Rough figures, taken from calculations and perturbed at random

Task: estimate the approximate r2SCAN result for diffusion of the Cu_Be-V_Be complex in wurtzite BeO (space group P6_3mc) (q=-2, unpaired electrons: 1).
Answer: migration barrier (within the (0 0 1) plane) 1.67 eV

Task: estimate the approximate r2SCAN result for diffusion of interstitial Au in diamond-cubic Si (space group Fd-3m) (q=+1).
Answer: migration barrier (in all three dimensions) 0.1 eV